Estimates from a network trained on simulations for possibly hypothetical materials

ML-r2SCAN+U shifted to the HSE06 gap gives KMo3O9 (C2/m) a η$_{max}$ of an ideal 0.5 μm thick solar cell (direct transitions only) of 23.4 %.